Estimates, from a fitted model

For each compound: ML-estimated atomic volume [Å³]; ML-estimated linear thermal expansion coefficient [10⁻⁶/K]; ML-estimated melting point [kelvin]; ML-estimated Debye temperature Θ_D [K]; ML-estimated formation enthalpy [eV/atom]
LiHg0.4N0.6 [Pm-3m]: 12.4, 22.4, 1039, 320, -0.30
rubidium hexafluorotitanate: 16.4, 26.9, 849, 251, -3.4
CuBAs2HPbO9: 11.9, 10.3, 1099, 352, -1.5
Na3RbO2: 16.5, 28.2, 1057, 356, -1.4
Mn2P2H12O11: 9.2, 19.9, 596, 409, -1.5
NbH14C17N9O3: 10.6, 26.0, 519, 288, -0.06
PtCuZnO4: 11.0, 8.3, 1385, 343, -1.0
Ga2BaTe4: 35, 16.8, 1198, 167, -0.9
PdAg6Na2Rb2S7: 23, 25.5, 1015, 185, -0.60
La2CaO4 [P4_2/ncm]: 15.8, 12.6, 2256, 383, -3.6
Si9H6O3W: 15.3, 11.6, 852, 391, -0.53
Sn2As: 25, 16.8, 645, 220, -0.10
Ge0.38Sn0.62Sb2Te4: 31, 19.5, 802, 171, -0.19
CaLiC3N3O3: 10.8, 18.8, 849, 433, -1.2
HO2Eu: 11.6, 10.9, 1465, 359, -2.6
B4DyNi: 9.9, 8.0, 2103, 649, -0.62